Predictions of a model fitted to DFT:

Calculations on ML α-In₂Se₃ (octahedral In down) on an Al(100) electrode with ML-r2SCAN+rVV10 yield an ideal work of separation (unrelaxed) of 4.0 J m-2. Calculations on monolayer ZrSe2 on Hf(10-10) with ML-r2SCAN+rVV10 yield an ideal work of separation (unrelaxed) of 2.4 J m-2. With ML-r2SCAN+rVV10, we obtain for monolayer ZrS3 on Td-WTe2 an ideal work of separation (unrelaxed) of 0.3 J m-2. With ML-r2SCAN+rVV10, we obtain for ML TiS₃ on a NbN(100) electrode an ideal work of separation (unrelaxed) of 2.4 J m-2. With ML-r2SCAN+rVV10, we obtain for monolayer WSSe (S side down) on HfSiS an ideal work of separation (unrelaxed) of 0.3 J m-2. With ML-r2SCAN+rVV10, we obtain for ML WSi₂N₄ on a NbSe₂ electrode an ideal work of separation (unrelaxed) of 0.3 J m-2. With ML-r2SCAN+rVV10, we obtain for ML MoS₂ on a Fe(110) electrode an ideal work of separation (unrelaxed) of 1.6 J m-2. Calculations on ML BiOI on a Zr(0001) electrode with ML-r2SCAN+rVV10 yield an ideal work of separation (unrelaxed) of 1.2 J m-2. With ML-r2SCAN+rVV10, we obtain for ML SnO on a Rh(110) electrode an ideal work of separation (unrelaxed) of 2.8 J m-2. Calculations on ML MoSi₂N₄ on an Al(110) electrode with ML-r2SCAN+rVV10 yield an ideal work of separation (unrelaxed) of 0.3 J m-2. Calculations on monolayer WSi2N4 on IrTe2 with ML-r2SCAN+rVV10 yield an ideal work of separation (unrelaxed) of 0.3 J m-2. Calculations on ML BiOCl on a Sb(01-12) electrode with ML-r2SCAN+rVV10 yield an ideal work of separation (unrelaxed) of 0.3 J m-2.